Wherever a method is named below, the value is a machine-learned estimate of what it would give, not a calculation or measurement. Some random noise has been added.

Q: What is the estimated HSE06 defect-pair binding energy (all species neutral, positive for attraction) for a single Ti atom replacing W adjacent to the S monovacancy in WS2 monolayer? A: 0.75 eV.
The segregation energy (best interface site versus semiconductor bulk, negative values favour pile-up) for Fe at an interstitial site in the interfacial region of TaSi2/Ge (111) (remark: an idealized interface), according to estimated r²SCAN, is -3.29 eV.
The interfacial dopant segregation energy that estimated r²SCAN assigns to the Ti/Ge (001) interface with an interstitial Mo atom (remark: an idealized interface) is about -3.6 eV.
In the estimated HSE06 description of In on Al's site next to interstitial Nb in α-Al2O3 (R-3c), the E_bind for neutral defects (energy cost of separating the pair) is 1.3 eV.
Method: estimated HSE06; property: total binding energy (energy released on assembling the neutral cluster from isolated neutral defects); structure: a complex of one vacancy and one Be and two Zn on adjoining lattice sites in diamond-cubic Ge (Fd-3m); value: 2.7 eV.
Q: What is the estimated r²SCAN interfacial segregation energy for the WGe2/Si (001) heterointerface hosting one Hf atom in an interstitial position (remark: an idealized interface)? A: -2.73 eV.
Here the interfacial segregation energy for a single Ti interstitial at the VIr3 (relaxed from COD 1538096)/Si (111) interface (remark: an idealized interface) is given by estimated r²SCAN as -2.2 eV.
Question: For substitutional C on the Te site and a vacant Te site side by side in MoTe2 monolayer (remark: all defects neutral), what is the defect-pair binding energy in estimated HSE06? Answer: 0.30 eV.
Evaluating the dopant segregation energy (positive if the dopant prefers the semiconductor interior to every interface site) for a single Be atom replacing Si placed at the alpha-FeSi2 (tetragonal)-on-Si (001) interface (remark: an idealized interface) with estimated r²SCAN gives about -2.3 eV.
